Surrogate-model predictions

When the cubic NdPt2(110)/cubic Co(110) interface is calculated with estimated r²SCAN+rVV10, the work of separation is 3.4 J/m².
When the trigonal PtTe2(0001)/cubic Co(110) interface is calculated with estimated r²SCAN+rVV10, the work of separation is 2.01 J/m².